Q: What does ML-r²SCAN give for TaSn2 on AlN(10-10)?
A: The interface energy per unit area is 2.15 J m-2.

Task: estimate the ML-r²SCAN result for a Fe3Si/CdSe (0001) Schottky contact.
Answer: interface energy per unit area 1.82 J m-2

Task: estimate the ML-r²SCAN result for a Ni4B3/GaP (110) Schottky contact.
Answer: interface energy per unit area 1.19 J m-2

Task: estimate the ML-r²SCAN result for MgAg on CdS(0001).
Answer: interface energy per unit area -0.66 J m-2

Task: estimate the ML-r²SCAN result for a La3S4/Si (111) Schottky contact, with segregated C.
Answer: interface energy per unit area 0.88 J m-2

Task: estimate the ML-r²SCAN result for a ZrSi2/Ge (001) Schottky contact.
Answer: interface energy per unit area 0.51 J m-2

Task: estimate the ML-r²SCAN result for InP3 on 3C-SiC(110).
Answer: interface energy per unit area 1.99 J m-2

Q: What does ML-r²SCAN give for an YRh5/InGaAs2 (001) Schottky contact?
A: The interface energy per unit area is -0.66 J m-2.

Task: estimate the ML-r²SCAN result for an Er5Si3/Si (111) Schottky contact.
Answer: interface energy per unit area 0.58 J m-2

Task: estimate the ML-r²SCAN result for a Mo8P5/AlP (110) Schottky contact.
Answer: interface energy per unit area 1.44 J m-2

Task: estimate the ML-r²SCAN result for a LaC2/InAs (110) Schottky contact.
Answer: interface energy per unit area -0.46 J m-2

Q: What does ML-r²SCAN give for a SrSi/O-terminated diamond (001) Schottky contact?
A: The interface energy per unit area is -4.04 J m-2.